Q: What does ML-r²SCAN give for CsVO₂(SO₄) (space group Pbcm)?
A: The average linear thermal expansivity at T = 300 K is 22.9 10⁻⁶/K.